Machine-learning estimates, not calculations

- MoP(10-10) (P-6m2)/Rb2O(110) (Fm-3m) interface: surrogate r²SCAN+rVV10 (remark: this method failed a lab check: work of separation) work of separation 1.38 J/m²
- Pm-3n W(100) on P63/m Nb3Se4(11-20): surrogate r²SCAN+rVV10 work of separation 2.25 J/m²
- BN(110) (F-43m)/GeO2(10-10) (P3_121) interface: surrogate r²SCAN+rVV10 work of separation 1.73 J/m²
- TiSi2(010) (Fddd)/CdS(0001)B (P6_3mc) interface: surrogate r²SCAN+rVV10 (remark: this method failed a lab check: work of separation) work of separation 1.11 J/m²
- CaPtF6(01-12) (R-3)/LaFeO3(100) (Pnma) interface: surrogate r²SCAN+rVV10 work of separation 1.24 J/m²
- Pd3S(001) (Cmcm)/CuGaS2(101) (I-42d) interface: surrogate r²SCAN+rVV10 (remark: this method failed a lab check: work of separation) work of separation 1.53 J/m²
- W2C(101) (Pbcn)/Ti(10-10) (P6_3/mmc) interface: surrogate r²SCAN+rVV10 work of separation 5.91 J/m²
- C2/m Pt3Si(11-1) on Fm-3m K2PtCl6(100): surrogate r²SCAN+rVV10 (remark: this method failed a lab check: work of separation) work of separation 0.51 J/m²